These notes report only estimates from a machine-learned model of what the named methods would give, not calculations or measurements. Some random noise has been added.

This section concerns Bi (0001) on W-terminated W2B (001) (CuAl2 structure) with S at 13.8 atoms per nm² trapped beneath the film (remark: not checked against measurements), whose relaxed adhesion energy (work per area to split the interface, minimized over which surface keeps the impurity) in surrogate r2SCAN meta-GGA is 0.30 J m-2.
For reference, the surrogate r²SCAN+rVV10 separation energy per unit area (after relaxation, impurity kept on the side that minimizes the energy) for Pb (001) in contact with YF3 (001) (β-YF3 structure) across an interface containing 1.1e15 Mn atoms per square centimetre (remark: this method failed a lab check: a work of adhesion's change between two substrates) is 0.2 J m-2.
We consider the interface between Ru (0001) and LiAlO2 (100) (γ-LiAlO2 structure) containing Cl at 2.1 atoms per nm² (remark: this method failed a lab check: a work of adhesion's change between two substrates), for which the surrogate r²SCAN+rVV10 relaxed adhesion energy (work per area to split the interface, minimized over which surface keeps the impurity) is 0.6 J m-2.
Entry for an overlayer of Rh (111) on PtCoO2 (11-20) (delafossite structure) with 12.1 atoms of H per square nanometre at the buried interface (remark: not checked against measurements): surrogate r2SCAN meta-GGA separation energy per unit area (after relaxation, impurity kept on the side that minimizes the energy) = 1.31 J m-2.
Within the surrogate r2SCAN meta-GGA approximation, the relaxed film-substrate work of separation for the interface between Cr (110) and LaOBr (001) (matlockite structure) containing 1.1e15 atoms/cm² of H (remark: not checked against measurements) takes the value about 0.11 J m-2.
The surrogate r²SCAN+rVV10 result for the relaxed separation work of an overlayer of W (110) on CaZrO3 (001) (orthorhombic perovskite structure) with an amount of B equivalent to 1/2 ML at the buried interface (remark: this method failed a lab check: a work of adhesion's change between two substrates) is about 2.39 J m-2.
Property: separation energy per unit area (after relaxation, impurity kept on the side that minimizes the energy); system: the Sb (0001)-on-Ta-terminated Ta2N (0001) (ε-Fe2N structure) interface carrying Cr impurities at 8.3e14 cm⁻² (remark: this method has passed no lab check, and failed one on pairs that react); surrogate r²SCAN+rVV10 value: about 3.1 J m-2.
